These calculated values have been blurred a little, so none is exact

approximate HSE06 run on β-Ga2O3, single Si atom replacing Ga and the Fe_Ga substitutional defect on neighbouring sites finished: binding energy of the pair in charge state +1 = 0.06 eV